hexagonal Zr2YZn3 (P63/mmc)
functional: ML-r2SCAN
predicted VBM–CBM gap: 0.00 eV

21R hexagonal perovskite Ba7Ca2Mn5O20
functional: ML-r2SCAN
electron band mass: 12.8 mₑ

hexagonal Ti17Mo16B32C17 (P-6m2)
functional: ML-r2SCAN
incompressibility: 300 GPa

rhombohedral ordered K0.25Rb0.75ZnCl3 (R-3)
functional: ML-r2SCAN
electron band mass: 0.47 mₑ